# Neural-network predictions for materials that may not exist

1. AgCd$_{2}$InSe$_{4}$ (P4/m), (121) facet: an ML model of the study of adsorption in HSE06+D4 (starting from r²SCAN's structures) ΔE$_{ads}$(CO) at the HSE06-D4 level -0.4 eV